Within ML-r²SCAN, the (001) surface of PtO2 (space group Pbcn) (from the bulk band edges) is found to have an ionization potential of 7.28 eV.